Estimates, from a fitted model

Inset: V5SiO2; ML-estimated C13 = 130 GPa.
Among its properties, AuF2 has an ML-estimated C_13 of 40 GPa.